Estimates, from a fitted model

ML-estimated Debye temperature [K]:
Fe0.45Ni0.55: 425
Bi2KSb (bismuth potassium antimonide): 131
RbZrAgTe3: 145
Sc0.09Ti0.91O1.9259 (scandium titanium oxide): 671
TiRe2: 328
Nd26Rh8Pd9 intermetallic: 162
Ba3NiTiS6 (barium nickel titanium sulfide): 257
CaSrZn2Sn2 (P-3m1): 265
SbW: 294
CdSb2Ru2: 271
Pr6TmB (praseodymium thulium boride): 158
Mg0.3Zn0.7Se (magnesium zinc selenide): 265
CsMnH3 (cesium manganese hydride): 231
Ta3O (tantalum oxide): 304
La0.1In1.9O3 (lanthanum indium oxide): 415
RuAuV intermetallic: 320
LaAl2As2: 306
EuMgAl intermetallic (P-62m, No. 189): 264
CdFe2Cu2O6 (cadmium iron copper oxide): 399
BaMn2Se3 (barium manganese selenide): 218
ScPd2As2 (scandium palladium arsenide): 249
RbLaGa13: 276
lanthanum digermanide (P4332, No. 212): 246
Mn2.15Ir4.6Ru0.4B2 (manganese iridium ruthenium boride): 326